Estimates from a network trained on simulations for real and hypothetical materials.

With ML-r²SCAN+U, we obtain for MgScDy3O8 (magnesium scandium dysprosium oxide) [Cc] (at T = 300 K) a phonon thermal conductivity for a grain size of 100 nm of 3.19 W m⁻¹ K⁻¹. With ML-r²SCAN, we obtain for Ca2GaSbO6 [P2_1/c] (at T = 300 K) a phonon thermal conductivity for a grain size of 100 nm of 4.6 W m⁻¹ K⁻¹. With ML-r²SCAN+U, we obtain for rosiaite-type manganese antimonate (at T = 300 K) a phonon thermal conductivity for a grain size of 100 nm of 6.9 W m⁻¹ K⁻¹. Calculations on Sr2NiIrO6 (strontium nickel iridium oxide) [P1] (at T = 300 K) with ML-r²SCAN+U yield a phonon thermal conductivity for a grain size of 100 nm of 2.02 W m⁻¹ K⁻¹. Calculations on BiCoTeO6 [P-31c] (at T = 300 K) with ML-r²SCAN+U yield a phonon thermal conductivity for a grain size of 100 nm of 5.6 W m⁻¹ K⁻¹. With ML-r²SCAN+U, we obtain for CoNi2Mo2WO10 [P-1] (at T = 300 K) a phonon thermal conductivity for a grain size of 100 nm of 3.47 W m⁻¹ K⁻¹. With ML-r²SCAN+rVV10, we obtain for MgHgTe2 (magnesium mercury telluride) [R3m] (at T = 300 K) a phonon thermal conductivity for a grain size of 100 nm of 1.06 W m⁻¹ K⁻¹. With ML-r²SCAN+U, we obtain for Sr2LaWO6 (strontium lanthanum tungsten oxide) [I4/mmm] (at T = 300 K) a phonon thermal conductivity for a grain size of 100 nm of 1.94 W m⁻¹ K⁻¹. With ML-r²SCAN+rVV10, we obtain for C5H11N3S [P21/c] (at 300 K) a phonon thermal conductivity for a grain size of 100 nm of 1.41 W m⁻¹ K⁻¹. Calculations on Hg2VO4 (mercury vanadium oxide) [Imma] (at T = 300 K) with ML-r²SCAN+U yield a phonon thermal conductivity for a grain size of 100 nm of 1.28 W m⁻¹ K⁻¹. With ML-r²SCAN+U, we obtain for MnCaTeO6 [P-31c] (at 300 K) a phonon thermal conductivity for a grain size of 100 nm of 7.5 W m⁻¹ K⁻¹. With ML-r²SCAN+rVV10, we obtain for CsRbInCu3Te4 [C2/c] (at T = 300 K) a phonon thermal conductivity for a grain size of 100 nm of 0.44 W m⁻¹ K⁻¹.